Surrogate-model predictions

Within ML-predicted r²SCAN+rVV10, cubic HfN(100) on top of hexagonal Ta4AlC3(0001) is found to have a work of separation (WoS) of 2.8 J/m². bcc Ta(110) on top of fcc Pd(111) was studied in ML-predicted r²SCAN+rVV10, where its work of separation (WoS) equals 5.5 J/m². C40 NbGe2(10-10) on top of hexagonal TaSi2(10-10) was studied in ML-predicted r²SCAN+rVV10, where its work of separation (WoS) equals 4 J/m². delafossite PtCoO2(0001) on top of hexagonal V2AlC(0001) was studied in ML-predicted r²SCAN+rVV10, where its work of separation (WoS) equals 8.2 J/m². half-Heusler ThNiSn(110) on top of β-BeO2H2(001) was studied in ML-predicted r²SCAN+rVV10, where its work of separation (WoS) equals 0.8 J/m². Within ML-predicted r²SCAN+rVV10, hexagonal WN(10-10) on top of cubic CoGa(111) is found to have a work of separation (WoS) of 3.1 J/m². V(110)/ZnF2(110) was studied in ML-predicted r²SCAN+rVV10 (remark: this method failed a lab check: a work of adhesion's change between two substrates), where its interfacial cleavage energy equals 1.6 J/m². Rh(111)/ZrC(110) was studied in ML-predicted r²SCAN+rVV10 (remark: this method has passed no lab check, and failed one on pairs that react), where its interfacial cleavage energy equals 5 J/m². Pt3Sn(111)/HfSi2(101) was studied in ML-predicted r²SCAN+rVV10 (remark: this method has passed no lab check, and failed one on pairs that react), where its interfacial cleavage energy equals 3.3 J/m². Within ML-predicted r²SCAN+rVV10, TiSi2(010) (Cmcm) on top of orthorhombic Co2Si(001) is found to have a work of separation (WoS) of 4.4 J/m². tetragonal InGaAs2(001) [zincblende (100)] on top of P-AuBr(001) was studied in ML-predicted r²SCAN+rVV10, where its work of separation (WoS) equals 0.3 J/m². Within ML-predicted r²SCAN+rVV10, trigonal La2O3(0001) on top of rhombohedral KErTe2(10-11) is found to have a work of separation (WoS) of 0.5 J/m². Within ML-predicted r²SCAN+rVV10, CsCl-type PrCd(100) on top of orthorhombic HfGeTe4(010) (remark: this method failed a lab check: work of separation) is found to have a work of separation (WoS) of 1.8 J/m². Within ML-predicted r²SCAN+rVV10, trigonal Sm2O2S(0001) on top of rock-salt LuN(100) is found to have a work of separation (WoS) of 1.3 J/m². Within ML-predicted r²SCAN+rVV10, Heusler Co2MnSn(100) on top of cubic Li2AgSb(100) (remark: this method failed a lab check: work of separation) is found to have a work of separation (WoS) of 2.3 J/m². Within ML-predicted r²SCAN+rVV10, cubic V3Si(111) on top of hexagonal Ta3AlC2(0001) is found to have a work of separation (WoS) of 4.5 J/m².